1. VSe₂/ZrS₂ monolayer: ML-r²SCAN+rVV10 unrelaxed work of separation 0.26 J/m²
2. PdBi₂/MoTe₂ monolayer: ML-r²SCAN+rVV10 unrelaxed work of separation 0.35 J/m²
3. monolayer WSi2N4 on Pb(111): ML-r²SCAN+rVV10 unrelaxed work of separation 0.31 J/m²
4. TaC(100)/HfSe₂ monolayer: ML-r²SCAN+rVV10 unrelaxed work of separation 0.92 J/m²
5. 1T-TaS₂/HfSe₂ monolayer: ML-r²SCAN+rVV10 unrelaxed work of separation 0.27 J/m²
6. AuIn₂(111)/PtTe₂ monolayer: ML-r²SCAN+rVV10 unrelaxed work of separation 0.62 J/m²
7. Tl(0001)/Bi₂Se₃ monolayer: ML-r²SCAN+rVV10 unrelaxed work of separation 0.52 J/m²
8. TiTe₂/Sb₂Te₃ monolayer: ML-r²SCAN+rVV10 unrelaxed work of separation 0.26 J/m²
9. TiS₂/MoTe₂ monolayer: ML-r²SCAN+rVV10 unrelaxed work of separation 0.32 J/m²
10. monolayer BiOBr on Sn(101): ML-r²SCAN+rVV10 unrelaxed work of separation 0.26 J/m²
11. Ti(0001)/MoSe₂ monolayer: ML-r²SCAN+rVV10 unrelaxed work of separation 1.97 J/m²
12. Y(0001)/arsenene monolayer: ML-r²SCAN+rVV10 unrelaxed work of separation 4.03 J/m²
13. 1T-TaS₂/α-In₂Se₃ monolayer (octahedral In down): ML-r²SCAN+rVV10 unrelaxed work of separation 0.26 J/m²
14. Ag(100)/MoSi₂N₄ monolayer: ML-r²SCAN+rVV10 unrelaxed work of separation 0.43 J/m²
15. AuIn₂(111)/SnS monolayer: ML-r²SCAN+rVV10 unrelaxed work of separation 0.59 J/m²
16. Pd(111)/SnO monolayer: ML-r²SCAN+rVV10 unrelaxed work of separation 2.35 J/m²
17. MoSi₂(110)/Bi₂Te₃ monolayer: ML-r²SCAN+rVV10 unrelaxed work of separation 1.14 J/m²
18. monolayer PdSe2 on PdBi2: ML-r²SCAN+rVV10 unrelaxed work of separation 0.44 J/m²
19. ZrSiTe/GaTe monolayer: ML-r²SCAN+rVV10 unrelaxed work of separation 0.24 J/m²
20. Ag(100)/PbI₂ monolayer: ML-r²SCAN+rVV10 unrelaxed work of separation 0.40 J/m²
21. monolayer ZrS3 on Zn(0001): ML-r²SCAN+rVV10 unrelaxed work of separation 0.42 J/m²
22. NiSi₂(111)/MoTe₂ monolayer: ML-r²SCAN+rVV10 unrelaxed work of separation 0.44 J/m²
23. TaS₂/Bi₂Se₃ monolayer: ML-r²SCAN+rVV10 unrelaxed work of separation 0.27 J/m²
24. NiTe₂/h-BN monolayer: ML-r²SCAN+rVV10 unrelaxed work of separation 0.25 J/m²
25. monolayer phosphorene on CoSi2(110): ML-r²SCAN+rVV10 unrelaxed work of separation 1.93 J/m²
26. CoSi₂(111)/h-BN monolayer: ML-r²SCAN+rVV10 unrelaxed work of separation 0.29 J/m²
27. Pb(111)/GaTe monolayer: ML-r²SCAN+rVV10 unrelaxed work of separation 0.33 J/m²
28. VTe₂/GeS monolayer: ML-r²SCAN+rVV10 unrelaxed work of separation 0.32 J/m²
29. monolayer α-In2Se3 (tetrahedral In down) on TiN(100): ML-r²SCAN+rVV10 unrelaxed work of separation 0.57 J/m²
30. Ag(110)/MoTe₂ monolayer: ML-r²SCAN+rVV10 unrelaxed work of separation 0.80 J/m²
31. VTe₂/WSe₂ monolayer: ML-r²SCAN+rVV10 unrelaxed work of separation 0.29 J/m²
32. monolayer WSSe (Se side down) on Ru(10-11): ML-r²SCAN+rVV10 unrelaxed work of separation 1.33 J/m²